Approximate values from a learned model for known or invented materials (not calculations).

K2Na2ScNb2GaO10 in P2/c, neutral Sc vacancy, Sc-rich
functional: ML-r2SCAN meta-GGA
formation enthalpy: 13.72 eV

orthorhombic copper germanium sulfide in Cmc21, neutral sulfur vacancy (VS), sulfur chemical potential at its upper limit
functional: ML-r2SCAN meta-GGA
formation enthalpy: 1.67 eV

monoclinic SnAg6Ti2Sc5S12 in Pc, neutral sulfur vacancy (VS), sulfur chemical potential at its upper limit
functional: ML-r2SCAN+rVV10
formation enthalpy: 3.05 eV

tetragonal Nb2Ta2SeO in P4/nmm, neutral niobium vacancy (VNb), niobium chemical potential at its upper limit
functional: ML-r2SCAN+rVV10
formation enthalpy: 2.47 eV

monoclinic AuGe9Al8 in P2/c, neutral germanium vacancy (VGe), germanium chemical potential at its upper limit
functional: ML-r2SCAN meta-GGA
formation enthalpy: 1.48 eV

tetragonal Sr2Ba2FrSiS4 in P-42m, neutral sulfur vacancy (VS), sulfur chemical potential at its upper limit
functional: ML-r2SCAN meta-GGA
formation enthalpy: 4.92 eV

tetragonal ordered CoSe0.5S0.5 in P-4m2, neutral cobalt vacancy (VCo), cobalt chemical potential at its upper limit
functional: ML-r2SCAN meta-GGA
formation enthalpy: 0.99 eV

orthorhombic PdTiMg2Ca2O8 in Pbam, neutral oxygen vacancy (VO), oxygen chemical potential at its upper limit
functional: ML-r2SCAN meta-GGA
formation enthalpy: 2.32 eV

cubic Au2TeAl in Fm-3m, neutral gold vacancy (VAu), gold chemical potential at its upper limit
functional: ML-r2SCAN meta-GGA
formation enthalpy: -0.20 eV

Sc5CoSn4Pt5 in Cmmm, neutral Co vacancy, Co-rich
functional: ML-r2SCAN meta-GGA
formation enthalpy: 0.68 eV

CaLi2Te2 in Pnma, neutral Ca vacancy, Ca-rich
functional: ML-r2SCAN+rVV10
formation enthalpy: 5.18 eV

trigonal ZnCdMgAsP in P3m1, neutral cadmium vacancy (VCd), cadmium chemical potential at its upper limit
functional: ML-r2SCAN meta-GGA
formation enthalpy: 1.09 eV

hexagonal Ru12Sm2P7 in P-6, neutral phosphorus vacancy (VP), phosphorus chemical potential at its upper limit
functional: ML-r2SCAN meta-GGA
formation enthalpy: 3.91 eV

cubic AuAgYLa in F-43m, neutral silver vacancy (VAg), silver chemical potential at its upper limit
functional: ML-r2SCAN meta-GGA
formation enthalpy: 0.82 eV

triclinic Al3InMg2Te4Se4 in P1, neutral selenium vacancy (VSe), selenium chemical potential at its upper limit
functional: ML-r2SCAN+rVV10
formation enthalpy: 2.64 eV

HgScHf2N2 in P63/mmc, neutral N vacancy, N-rich
functional: ML-r2SCAN meta-GGA
formation enthalpy: 4.60 eV